# Predictions of a model fitted to DFT for possibly hypothetical materials

At the ML-PBEsol level, a (112) slab of tetragonal Ti2Zn (#139) shows a surface energy of 2.14 J/m². At the ML-r²SCAN level, a (11-2) slab of monoclinic Nb7Rh8 (#12) shows a surface energy of 2.32 J/m². At the ML-r²SCAN level, a (100) slab of monoclinic LiZn2AuO4 (#12) shows a surface energy of 0.56 J/m². At the ML-r2SCAN+rVV10 level, a (010) slab of orthorhombic Zn35PtTe36 (#25) shows a surface energy of 0.45 J/m². At the ML-r²SCAN level, a (110) slab of cubic LuBe (#221) shows a surface energy of 1.44 J/m². At the ML-r2SCAN+U level, a (010) slab of orthorhombic KBiTiVO6 (#28) shows a surface energy of 0.57 J/m². At the ML-r²SCAN level, a (001) slab of tetragonal Mg2GeO4 (#122) shows a surface energy of 1.40 J/m². According to ML-r²SCAN, a (121) slab of orthorhombic YAg2 (#74) has a surface energy of 1.05 J/m². At the ML-r²SCAN level, a (201) slab of monoclinic CaLa3O2N2 (#12) shows a surface energy of 0.84 J/m². According to ML-PBEsol, a (201) slab of monoclinic Hf3W5Zn4 (#12) has a surface energy of 2.50 J/m². According to ML-PBEsol, the (211) surface of ErNi2Ca (Fm-3m) has a surface energy of 1.09 J/m². According to ML-r2SCAN+rVV10, a (10-1) slab of monoclinic Li2Al2SeS3 (#5) has a surface energy of 0.79 J/m². According to ML-r2SCAN+rVV10, the (010) surface of CeTa3W2MoS12 (P21/m) has a surface energy of 0.83 J/m². According to ML-r²SCAN, a (0001) slab of hexagonal Co2TiAl (#194) has a surface energy of 2.40 J/m². At the ML-r²SCAN level, the (21-31) surface of TaSi2N4 (P-6m2) shows a surface energy of 1.89 J/m². At the ML-r²SCAN level, a (20-21) slab of trigonal ScZrCoSi3 (#164) shows a surface energy of 1.75 J/m².